Approximate values: calculated results with some random noise added.

The transition level above valence band (0/-2) that approximate HSE06 assigns to the Ga–N complex (GaMg–NO) in B1 MgO is 6.7 eV.
The entry for the La–N complex (LaHf–NO) in HfZrO4 (Pc, an ordered alloy) records the approximate HSE06 transition level above valence band (+2/0) as 2.17 eV.
[approximate r²SCAN] The transition level above valence band (0/-1) for the C–F complex (C_i–F_i) in Si-I is 0.61 eV.
Here the transition level above valence band (-1/-3) for the Si–Y complex (SiAl–YAl) in α-Al2O3 (R-3c) (remark: Si_Al–Y_Al(-3) may not be converged; some electrons of Si_Al–Y_Al(-3) may be the host's own) is given by approximate PBE0 as 8.18 eV.
Using approximate HSE06, we find that the transition level above valence band (+3/+1) for Bi on Si's site next to interstitial Si in diamond cubic Si (Fd-3m) is about 0.55 eV.
The approximate HSE06 result for the transition level above valence band (-4/-6) of the C–Ca complex (CAl–CaAl) in α-Al2O3 (remark: C_Al–Ca_Al(-4) has rearranged away from the named sites; the host may rearrange around C_Al–Ca_Al(-4); C_Al–Ca_Al(-4) may not be converged; C_Al–Ca_Al(-6) can rearrange into a lower defect; C_Al–Ca_Al(-6) has rearranged away from the named sites; the host may rearrange around C_Al–Ca_Al(-6); C_Al–Ca_Al(-6) may not be converged) is 7.29 eV.
The value we adopt for the approximate PBE0 transition level above valence band (-1/-2) of the Lu–Si complex (LuHf–SiHf) in m-HfO2 (remark: some electrons of Lu_Hf–Si_Hf(-2) may be the host's own) is about 5.33 eV.
Here the transition level above valence band (+3/+2) for the C–C complex (CGa–CGa) in wurtzite GaN is given by approximate HSE06 as about 0.4 eV.
In the case of the F–vacancy complex (FO–VO) in rutile TiO2 (P42/mnm) (remark: sensitive to the host's soft mode; F_O–v_O(+3) may not be converged), the transition level above valence band (+3/+1) from approximate HSE06 is about 3.32 eV.
As for Mg on Si's site next to Zr on Si's site in alpha-quartz SiO2 (P3221) (remark: Mg_Si–Zr_Si(0) has rearranged away from the named sites; the host may rearrange around Mg_Si–Zr_Si(0)), the transition level above valence band (0/-2) with approximate PBE0 comes out at about 3.76 eV.
For reference, the approximate r²SCAN transition level above valence band (+3/0) for the C–Sc complex (CN–ScAl) in wurtzite AlN is about 0.0 eV.
In this work, the transition level above valence band (0/-1) for the Be–Mn complex (BeGa–MnGa) in wurtzite GaN at the approximate HSE06 level is about 1.2 eV.
According to approximate r²SCAN, the transition level above valence band (+1/-1) for the Sn–O complex (Sn_In–O_i) in InGaZnO4 (P2/m, an ordered alloy) (remark: Sn_In–O_i(-1) is lower with its parts further apart) equals about 1.78 eV.
The predicted transition level above valence band (-1/-2) for La on Hf's site next to La on Hf's site in HfSiO4 (I41/amd), using approximate PBE0, is 0.8 eV.
In the approximate HSE06 description of Zr on Al's site in wurtzite AlN (P63mc), the transition level above valence band (0/-1) is 5.0 eV.
Result for a missing Si atom (VSi) in beta-Si3N4 (P63/m) (remark: v_Si can rearrange into a lower defect), approximate r²SCAN level, transition level above valence band (0/-1): 0.95 eV.
